These calculated values have been blurred a little, so none is exact

When a vacancy on the O sublattice in the first coordination shell of one La atom in place of a host Hf atom in HfZrO4 [Pc] (an ordered alloy) is calculated with approximate HSE06, the fixed-charge binding energy for La_Hf(-1) + v_O(0) → La_Hf–v_O(-1) is 0.65 eV. We ran approximate HSE06 on the O_i defect in the first coordination shell of Hf substituting for Si in α-quartz SiO2 and found that its charge-neutral pair binding energy is 0.22 eV. We ran approximate HSE06 on a complex of Al on the Zn site and a vacant Zn site in zinc-blende ZnTe and found that its energy released by the reaction Al_Zn(+1) + v_Zn(-1) → Al_Zn–v_Zn(0) is 0.61 eV. We ran approximate HSE06 on Cu substituting for Ga next to the As vacancy in zinc-blende GaAs [F-43m] (remark: v_As can rearrange into a lower defect) and found that its binding energy of the pair in charge state +1 is 1.64 eV.